Compound & Space group & System & Method & Remark & Result \\
\hline
cubic HfN(100)/orthorhombic ScAlN$_{2}$(110) [wurtzite (10-10)] stack & - & - & ML-r²SCAN+rVV10 & this method failed a lab check & work of separation 2.01 J/m² \\
LaRhPdSn$_{2}$ & P4/nmm, no. 129 & (001)-oriented surface & ML-DFT-r2SCAN & - & surface energy 1.22 J/m2 \\
amorphous Ga53B37Ta10 oxide & - & - & ML-DFT-r2SCAN & a learned potential made the glass & static dielectric constant 8.6 \\
Nb$_{3}$Au–InGaAs$_{2}$(001) interface & - & - & ML-DFT-r2SCAN & - & interface energy 0.43 J/m² \\
monolayer antimonene on Ti(10-10) & - & - & ML-r²SCAN+rVV10 with HSE06 band edges & this method failed a lab check & electron barrier 1.20 eV \\
tetragonal ZrSiS(001)/cubic InP(110) contact & - & - & ML-r²SCAN+rVV10 with HSE06 band edges & this method failed a lab check & electron barrier 0.54 eV \\
Ag$_{3}$TaTe$_{4}$ & I$\bar{4}$2m, no. 121 & magnesium in an interstitial position (Mg$_{\mathrm{i}}$) & an ML model of the study of a defect (r²SCAN, against HSE06's band edges) & further charges may be stable & defect's formation energy in mid-gap, under the growth that favours it 2.05 eV \\
LiZnAu6 & Fm-3m & - & ML-DFT-r2SCAN & - & shear modulus 19.2 GPa \\